Provenance: each value below was estimated by a machine-learned model emulating the named method, and none was calculated or measured. Some random noise has been added.

Applied to the 1NN complex of Cu at an interstitial site with an interstitial Li atom in SiGe, ordered as zinc blende (the real alloy is random), ML-estimated HSE06 gives the binding energy (energy released when two neutral defects form a neutral pair) as 0.8 eV.
In this work, the binding energy of the added interstitial for the defect in Ge (Fd-3m) made by adding B at an interstitial site to a monovacancy with three Se substituted in its first shell (remark: all defects neutral) at the ML-estimated HSE06 level is 1.3 eV.
Note on the complex formed when H at an interstitial site joins a vacancy whose nearest neighbours include two In in silicon: attachment energy (one extra neutral interstitial joining a neutral cluster, positive if bound) with ML-estimated HSE06 is about 2.1 eV.
The value we adopt for the ML-estimated HSE06 binding energy of a defect pair in SiGe with Sb occupying one Ge site next to a single Cr atom replacing Ge (remark: all defects neutral) is 1.3 eV.
Using ML-estimated HSE06, we find that the neutral-pair binding energy for the first-neighbour pair formed by a single Na interstitial and an interstitial Co atom in silicon is 0.9 eV.
For an extra Co atom between lattice sites directly beside the Ru_i defect in Ge, the binding energy (cost of moving the two defects far apart, all species neutral) at the ML-estimated HSE06 level of theory is about 0.9 eV.
We report the ML-estimated HSE06 interstitial trapping energy for a dopant-vacancy complex of composition SeV in germanium after capturing Cu at an interstitial site (remark: all defects neutral) as 3.2 eV.
With exchange and correlation described by ML-estimated HSE06, the total complex binding energy (summed formation energies of the neutral constituents minus that of the neutral cluster) for a vacancy decorated with three Te on adjacent substitutional sites in germanium is 6.84 eV.
